Estimates for ideal, clean interfaces

{"formula": "P-3m1 Ag2F(10-10) on Pm-3m CuAu3(110)", "xc": "ML-estimated r2SCAN+rVV10", "separation work [J m⁻²]": 1.78}
{"formula": "P4/nmm LaOCl(001) on R-3m RbLaSe2(10-14)", "xc": "ML-estimated r2SCAN+rVV10", "separation work [J m⁻²]": 0.31}
{"formula": "Cmcm ScGe2(021) on R-3m PtCoO2(01-12)", "xc": "ML-estimated r2SCAN+rVV10", "separation work [J m⁻²]": 2.09}
{"formula": "TaRu(101) on top of Cu(100)", "xc": "ML-estimated r2SCAN+rVV10", "separation work [J m⁻²]": 4.02}